Estimates, from a fitted model

The ML-estimated volume per atom of Cs3ScCr3O12 at room temperature is 19.0 Å³ per atom.
The ML-estimated volume per atom of KGe3S2P6O25 at room temperature is 12.3 Å³ per atom.
The ML-estimated volume per atom of Sr0.75Ca0.25InAs at room temperature is 28 Å³ per atom.
The ML-estimated volume per atom of CaPdGe at room temperature is 21 Å³ per atom.
The ML-estimated volume per atom of Pr4CdSi6Au6 at room temperature is 19.7 Å³ per atom.
The ML-estimated volume per atom of La5Na2Rb3S10 at room temperature is 29 Å³ per atom.
The ML-estimated volume per atom of C20H20F6AsO12 at room temperature is 10.3 Å³ per atom.
The ML-estimated volume per atom of Fd-3m Rb2Na3SrClO6 at room temperature is 16.5 Å³ per atom.
The ML-estimated volume per atom of BaCaAs2O7 at room temperature is 14.5 Å³ per atom.
The ML-estimated volume per atom of La5Mo3O16 at room temperature is 14.9 Å³ per atom.
The ML-estimated volume per atom of Na2Hg2Te3 at room temperature is 31 Å³ per atom.
The ML-estimated volume per atom of KDy2RuO6 at room temperature is 14.0 Å³ per atom.